Learned estimates of DFT results (not first-principles results):

SrS in Fm-3m, chlorine incorporated on the sulfur sublattice (Cl_S), in the growth limit that most favours this defect by ML-r2SCAN+rVV10 with HSE06 band edges (remark: further charges may be stable) => formation energy with Fermi level in mid gap -1.36 eV
ScAgSe2 in C222 by ML-DFT-r2SCAN => static dielectric constant 21.6
Zn-doped P2O5 glass (6 cation % Zn) by ML-r2SCAN+rVV10 (remark: a learned potential made the glass) => Young's modulus 54 GPa
CaZr0.5Sn0.5O3/La0.5Bi0.5ScO3 interface grown on CaZr0.75Hf0.25O3(001) by an ML model of a dielectric-dependent hybrid with spin–orbit coupling (remark: this method failed a lab check) => hole barrier from the first layer into the second -1.50 eV
Ba4Ti3O10 in Fmm2, interstitial zinc (Zn_i) by an ML model of the study of a defect (r2SCAN, against HSE06's band edges, with one trapped carrier's self-interaction removed) (remark: further charges may be stable) => defect's formation energy in mid-gap, under the growth that favours it 1.75 eV
β-NaFeO2-type LiInSe2, tin incorporated on the indium sublattice (Sn_In) by ML-DD-RSH-CAM (remark: further charges may be stable) => transition level above valence band (+1/0) 2.48 eV
Ta4SiGa in P4/mmm, (111) surface by ML-DFT-r2SCAN => adsorption energy of H by r2SCAN -1.18 eV
ZnCu2Ni3I4O13 in Cm by ML-r2SCAN+U => bulk modulus 62 GPa